Approximate values from a learned model for materials that may not exist (not simulated directly):

formula	symmetry	system	method	remark	result
stack with a mixed oxide of yttrium (75%) and vanadium (25%) between amorphous SiO2 and amorphous HfO2	-	-	ML-DFT-r2SCAN	a learned potential made the glass; this method failed a lab check; the HfO2 is largely crystalline	V_t shift -0.314 V
CaDy4O7	C2/c	(130) surface plane, from the bulk band edges	ML-DFT-HSE06	4f levels left out	VBM depth below vacuum 6.14 eV
Mg5Ga	Cmmm	-	ML-DFT-r2SCAN	-	unscreened plasma frequency 7.46 eV
LiPd5Si2S8	P-42m	-	ML-DFT-HSE06	-	heat of formation -0.67 eV atom⁻¹
GaAs/GaP heterojunction, pseudomorphic on Al0.1875Ga0.8125P(001)	-	-	ML-HSE06 + spin-orbit coupling	this method failed a lab check	VBO (GaAs − GaP) 0.72 eV
Mg2Ru6Si	Immm	(013) surface plane	ML-DFT-r2SCAN	-	surface energy γ 1.95 J m-2
Hf2Os4SnSi	P4/mmm	-	ML-DFT-r2SCAN	-	estimated E_gap 0.22 eV
non-crystalline (Y2O3)0.701(La2O3)0.168(HfO2)0.131	-	-	ML-DFT-r2SCAN	a learned potential made the glass	static dielectric constant 20.0